Estimated by a model fitted to DFT

WS2 [P63/mmc], Ga migration by the interstitial mechanism, bulk 2H, charge -1 by ML-estimated HSE06 → migration barrier 1.2 eV
bixbyite yttrium sesquioxide, nitrogen–tellurium complex (Nᵢ–Te_O) by ML-estimated HSE06 → association energy for (Te_O-Nᵢ) (q = +5) formed from Te_O (q = +3) + Nᵢ (q = +2) (energy cost of separating the pair) -0.38 eV
diamond (carbon), sodium–hydrogen complex (Naᵢ–Hᵢ) by surrogate HSE06 → association energy for (Hᵢ-Naᵢ) (q = +1) formed from Hᵢ (q = 0) + Naᵢ (q = +1) (energy cost of separating the pair) 0.48 eV
wurtzite AlN [P63mc], Fe on Al's site next to Ge on Al's site by ML-estimated HSE06 (remark: shallow levels aren't counted) → (2−/0) transition level above the valence band 5.11 eV
red copper oxide (Cu₂O) [Pn3̄m], boron diffusing interstitially, cuprite, q = +1 by ML-estimated r2SCAN → migration barrier 0.97 eV
trisilicon tetranitride (Si₃N₄) [P6₃/m], antimony diffusing interstitially, β-phase, q = 0 by ML-estimated HSE06 → migration barrier 0.26 eV
molybdenite (moly disulfide) [P6₃/mmc], chlorine–barium complex (Clᵢ–Ba_Mo) by ML-predicted HSE06 (remark: shallow levels aren't counted) → (0/+) donor level above the valence band 0.18 eV
zinc-blende aluminium arsenide, fluorine–manganese complex (Fᵢ–Mn_Al) by ML-predicted HSE06 (remark: shallow levels aren't counted) → (2−/−) double acceptor level above the valence band 1.51 eV
wurtzite gallium mononitride [P6₃mc], gallium–yttrium complex (Gaᵢ–Y_Ga) by ML-estimated HSE06 (remark: shallow levels aren't counted) → (+/3+) transition level above the valence band 2.32 eV
sapphire (aluminum(III) oxide), antimony–beryllium complex (Sb_Al–Be_Al) by ML-HSE06 → association energy for (Be_Al-Sb_Al) (q = +3) formed from Be_Al (q = +1) + Sb_Al (q = +2) (energy cost of separating the pair) -0.23 eV
SnO [P4/nmm], Br migration by the interstitial mechanism, tetragonal, charge +3 by ML-estimated r2SCAN → migration barrier 0.99 eV
monoclinic zirconium(IV) oxide, lithium–indium complex (Li_Zr–In_Zr) by estimated HSE06 → association energy for (In_Zr-Li_Zr) (q = -4) formed from In_Zr (q = -1) + Li_Zr (q = -3) (energy cost of separating the pair) -0.4 eV
carborundum (SiC) [F4̄3m], arsenic diffusing interstitially, 3C, q = +3 by estimated r2SCAN → migration barrier 3.56 eV
elemental silicon (Si) [Fd3̄m], migration of the Sc_Si–V_Si pair, diamond-cubic, q = -1 by ML-predicted r2SCAN → migration barrier 2.15 eV
hafnium(IV) oxide (HfO₂) [Pca2₁], magnesium–beryllium complex (Mg_Hf–Be_Hf) by estimated HSE06 (remark: shallow levels aren't counted) → (−/0) acceptor level above the valence band 1.55 eV
germanium-I, carbon–titanium complex (Cᵢ–Ti_Ge) by ML-estimated HSE06 → association energy for neutral defects (energy cost of separating the pair) 0.63 eV